According to an ML model of a dielectric-dependent hybrid with spin–orbit coupling, BaTiO3/PbTiO3, (001) orientation, at the in-plane lattice constant of GdScO3 (remark: this method failed a lab check) has a CBO (PbTiO3 − BaTiO3) of 0.05 eV. At the ML-r²SCAN level, Pd2ZrMgSb2 (space group I-42d, tetragonal) shows a G of 48.9 GPa. At the ML-r2SCAN+rVV10 with HSE06 band edges level, the PtSi(101) [Pnma]/IrP3(100) [Im-3] contact (remark: this method failed a lab check) shows a Schottky barrier Φn of 1.10 eV. According to ML-r2SCAN+rVV10, Ba3SeS2 (space group P-3m1, trigonal) has an electron effective mass of 0.44 m₀. According to ML-r²SCAN, ZnMgMo2 (space group Fm-3m, cubic) has a bulk elastic modulus of 150 GPa. At the ML-r²SCAN level, the (1 0 4) NiFeS2 surface (space group P4_2/mmc, tetragonal) shows an electron work function of 5.37 eV. At the ML-r2SCAN+rVV10 level, the rutile-type GeO2(100)–Tl(0001) interface (remark: this method failed a lab check) shows a work of separation of 0.54 J/m^2. At the ML-r²SCAN level, Zn12CoMg (space group C2/m, monoclinic) shows a G of 39.8 GPa. At the ML-r²SCAN level, AlGaCu2Sr (space group P4/nmm, tetragonal) shows a bulk elastic modulus of 69 GPa. At the ML-r2SCAN+rVV10 level, PbCO4 (space group P-3m1, trigonal) shows a heat of formation of -1.15 eV per atom. At the ML-r²SCAN level, Mg2PSe (space group P2_1/m, monoclinic) (temperature: 300 K) shows a lattice thermal conductivity without isotope scattering of 3.19 W/m-K. According to ML-r²SCAN, Y6Si2PSe3 (space group C2/m) (remark: without LO-TO splitting) has an ω_max(Γ) of 308 cm^-1. At the ML-r2SCAN+U and HSE06 level, Ni9CuO10 (space group P-1, triclinic) shows a clamped-ion dielectric permittivity ε(∞) of 5.08. According to ML-r²SCAN, amorphous Zr87Ta13 oxide (remark: a learned potential made the glass) has a static k value of 23.8. According to ML-r²SCAN, the samarium–gallium anti-site defect pair in Ga4Sm9 (space group I4/m, tetragonal) (charge: 0) has an antisite pair formation energy (nearby sites) of 1.98 eV. At the ML-r2SCAN+rVV10 level, CdKOCl (space group P3m1, trigonal) shows an electron effective mass of 0.39 m₀.